Surrogate-model predictions

| formula | method | remark | W_sep [J/m^2] |
|---|---|---|---|
| BeSe(110) [F-43m]/NaMgF3(010) [Pnma] interface | estimated r2SCAN+rVV10 | - | 0.58 |
| R-3m HgIn(10-14) on Fd-3m LaMg2(110) | estimated r2SCAN+rVV10 | - | 2.08 |
| MoSi2(001) [I4/mmm]/LiCl(100) [Fm-3m] interface | estimated r2SCAN+rVV10 | this method failed a lab check: work of separation | 0.31 |
| InSe(0001) [P63/mmc]/C(111) [Fd-3m] interface | estimated r2SCAN+rVV10 | - | 0.8 |
| Pnnm OsAs2(010) on P-3m1 SrMg2N2(0001) | estimated r2SCAN+rVV10 | - | 0.91 |
| TiN(100) [Fm-3m]/LaOBr(001) [P4/nmm] interface | estimated r2SCAN+rVV10 | this method failed a lab check: work of separation | 0.52 |
| YPt2(110) [Fd-3m]/Li(110) [Im-3m] interface | estimated r2SCAN+rVV10 | - | 2.58 |
| P63/mmc Co(10-11) on P-3m1 CaCd2Sb2(10-11) | estimated r2SCAN+rVV10 | this method failed a lab check: work of separation | 1.73 |